Values estimated by a neural network for known or invented materials

Q: What does ML-r2SCAN meta-GGA give for Mg3Pd4As4 (space group #47)?
A: The light transmittance τ_v of a 10 nm layer is 34.4 %.